Crystal; Symmetry; System; Method; Fluorine adsorption energy E_ads at the HSE06-D4 level [eV]
Na3PO2S2 (trisodium dithiophosphate); Fmmm, orthorhombic; (1 0 3) surface plane; an ML model of the study of adsorption in HSE06+D4 (starting from r2SCAN's structures); 0.36